Ca3La(CO2)2F5 (Cm) / ML-hybrid DFT (HSE06) / formation energy: -3.08 eV/atom
monolayer GeS on CoSi2(111) / ML-r2SCAN+rVV10 with HSE06 band edges (remark: this method failed a lab check) / electron barrier: 1.29 eV
zinc metatitanate(01-12) surface (#167) / ML-DFT (r2SCAN) / surface energy: 1.14 J/m2
K<sub>4</sub>ZnO<sub>3</sub> (#2) / ML-DFT (r2SCAN) / shear modulus: 13.8 GPa